Crystal  Symmetry  Functional  Size of the spin polarisation at Fermi level [%]
V3Rh2Si  Fd-3m  ML-r²SCAN  5.7